beryllium oxide (BeO) [P6_3mc], Cu_{Be} by ML-hybrid DFT (HSE06) (remark: further charges may be stable) => E(0/1−) - E_VBM 3.91 eV